Estimated by a model fitted to DFT

Crystal; Space group; Case; Method; Remark; Result
m-zirconium dioxide; -; Hf_Zr-As_O complex; estimated HSE06; shallow levels aren't counted; transition level above valence band (+3/+2) 2.12 eV
AlN (aluminum nitride); -; Ti_Al-Mn_Al complex; ML-estimated HSE06; shallow levels aren't counted; transition level above valence band (+1/0) 1.69 eV
α-quartz SiO2; P3221; B on Si's site next to K on Si's site; estimated HSE06; shallow levels aren't counted; transition level above valence band (-3/-4) 5.19 eV
ferroelectric orthorhombic hafnia; -; N_O-Br_O complex; surrogate HSE06; shallow levels aren't counted; transition level above valence band (+2/0) 1.93 eV
h-boron nitride; -; V_B-Ca_B complex; ML-predicted HSE06; shallow levels aren't counted; transition level above valence band (+1/0) 1.31 eV
monoclinic gallium(III) oxide; -; Na_i-N_O complex; ML-predicted HSE06; shallow levels aren't counted; transition level above valence band (+2/+1) 1.37 eV
4H-silicon carbide; P63mc; V_Si-Au_Si complex; ML-HSE06; shallow levels aren't counted; transition level above valence band (+1/0) 0.15 eV
β-silicon nitride; -; Zr_Si-As_N complex; ML-estimated HSE06; shallow levels aren't counted; transition level above valence band (-1/-2) 4.7 eV
α-Al2O3; R-3c; Mg on Al's site next to interstitial F; estimated HSE06; shallow levels aren't counted; transition level above valence band (+1/0) 0.36 eV
Si (silicon); -; Sn_Si-Re_Si complex; ML-HSE06; shallow levels aren't counted; transition level above valence band (+1/0) 1.09 eV
Si2N2O; Cmc21; In on Si's site next to P on O's site; ML-predicted HSE06; shallow levels aren't counted; transition level above valence band (+3/+1) 1.03 eV